Values estimated by a neural network for possibly hypothetical materials (not simulated directly):

According to ML-r2SCAN+U, ordered W₀.₁₂₅Mo₀.₈₇₅O₃ (R3) has a formation energy from the elements of -1.92 eV/atom. According to ML-r2SCAN, a (100)-oriented surface of Sr₂Y₄In₅Ge₇Pd₄Pt₈ (P-4m2) has a surface energy of 1.11 J/m^2. At the ML-r2SCAN+rVV10 level, a-As₃₁Se₄₄Ta₂₅ (remark: a learned potential made the glass) shows an energy of formation from the elements of -0.48 eV/atom. According to an ML model of a dielectric-dependent hybrid + spin-orbit coupling, the β-Al₁.₂₅In₀.₅Ga₀.₂₅O₃–β-(AlₓGa₁₋ₓ)₂O₃ (x = 0.625) heterointerface grown on β-Al₁.₅In₀.₅O₃(010) (remark: this method failed a lab check) has a conduction-band offset (β-Al₁.₂₅Ga₀.₇₅O₃ minus β-Al₁.₂₅In₀.₅Ga₀.₂₅O₃) of 0.93 eV. At the ML-r2SCAN+rVV10 level, a-As₄₃Ge₁₉S₃₀Te₈ (remark: a learned potential made the glass) shows a Young's modulus (Y) of 24.4 GPa. According to ML-r2SCAN, Co₃TiS₅ (P2₁/c) has a bulk elastic modulus of 83 GPa. At the ML-r2SCAN+rVV10 with HSE06 band edges level, Te_S in ordered SiTe₀.₅S₁.₅ (Cm) (growth conditions giving the lowest defect formation energy) (remark: further charges may be stable) shows an E_form (EF at midgap) of 0.13 eV. According to ML-r2SCAN+rVV10, a dilute Hg impurity in antimony (R-3m) has an enthalpy of solution from the pure element of 0.49 eV. According to ML-GW (G₀W₀@r2SCAN), Rb₂ZnSn (P4) has a predicted bandgap of 1.15 eV. According to ML-r2SCANh, SrZnSi₂As₃P (Pc) has a static εr of 15.2. At the ML-r2SCAN with HSE06 band edges level, W_Ta in LaTa₃O₉ (Pnma) (growth conditions giving the lowest defect formation energy) (remark: further charges may be stable) shows an E_form (EF at midgap) of -0.37 eV. At the ML-r2SCAN level, a (100)-oriented surface of TaGaSi (Fdd2) shows a surface energy of 2.05 J/m^2. According to ML-r2SCAN, BaZn₃O₄ (P2₁) has a me* of 0.31 m_e. At the ML-r2SCAN+rVV10 with HSE06 band edges level, the Pr₂O₂Se (0001) (P-3m1)/Ba₃As₂O₈ (0001) (R-3m) heterojunction (remark: 4f levels left out) shows a valence-band offset (Pr₂O₂Se minus Ba₃As₂O₈) of 2.94 eV. At the ML-r2SCAN level, the (110) surface of Mg2ZnN2 (I4/mmm) shows an ionization energy of 4.45 eV. According to ML-r2SCAN, TaZr on amorphous SiO2 (remark: a learned potential made the glass; this method failed a lab check) has a WF_eff of 3.72 eV.